Nd2GaHg2Bi2Sb (space group P4/mmm) was studied in ML-r²SCAN+rVV10, where its E_form equals -0.55 eV per atom.
TlLiCs₂Cl₆ (space group Fm3̄m, #225) was studied in ML-r²SCAN+rVV10, where its E_form equals -1.81 eV per atom.
Within ML-r²SCAN+U, CuLaO₂ (space group R3̄m, #166) is found to have an E_form of -2.57 eV per atom.
HfSnSe3S (space group Pm) was studied in ML-r²SCAN+rVV10, where its E_form equals -1.00 eV per atom.
Within ML-r2SCAN meta-GGA, RuAgGaSeO₆ (space group P6₃mc, #186) is found to have an E_form of -1.02 eV per atom.
Within ML-r2SCAN meta-GGA, InPd₂Pr₂ (space group P4/mbm, #127) is found to have an E_form of -0.87 eV per atom.
NiIr3 (space group R-3m) was studied in ML-r2SCAN meta-GGA, where its E_form equals 0.04 eV per atom.
Zn₁₇Ho₂ (space group Pmm2, #25) was studied in ML-r2SCAN meta-GGA, where its E_form equals -0.26 eV per atom.